# Neural-network predictions for known or invented materials (not calculations)

MnTe in I-42m, at 300 K / ML-DFT-r2SCAN / κ$_{lat}$ without phonon-isotope scattering: 6 W/m·K
KNaPtSiTe$_{4}$ in I4/mcm, #140, at 300 K / ML-r²SCAN+rVV10 / κ$_{lat}$ without phonon-isotope scattering: 0.9 W/m·K
PbGa2O5 in Cmcm, at 300 K / ML-DFT-r2SCAN / κ$_{lat}$ without phonon-isotope scattering: 2.4 W/m·K
Co$_{5}$La$_{6}$Mn$_{3}$Na$_{8}$O$_{26}$ in Cc, #9, at 300 K / ML-r²SCAN+U / κ$_{lat}$ without phonon-isotope scattering: 1.8 W/m·K
Ba$_{8}$O$_{17}$Ti$_{4}$ in P1, #1 / ML-DFT-r2SCAN / lattice contribution to the thermal conductivity at room temperature (directional average, single isotope per element, r2SCAN + BTE): 0.9 W/m·K
Ca$_{2}$P$_{4}$SrY$_{2}$ in P6$_{3}$cm, #185, temperature: 300 / ML-r²SCAN+rVV10 / lattice contribution to the thermal conductivity at room temperature (directional average, single isotope per element, r2SCAN + BTE): 3 W/m·K
AgBaO$_{6}$SnV in F$\bar{4}$3m, #216, temperature: 300 / ML-DFT-r2SCAN / lattice contribution to the thermal conductivity at room temperature (directional average, single isotope per element, r2SCAN + BTE): 2.7 W/m·K
Lu$_{2}$O$_{5}$Sr$_{2}$ in Pbam, #55, at 300 K / ML-DFT-r2SCAN / κ$_{lat}$ without phonon-isotope scattering: 5 W/m·K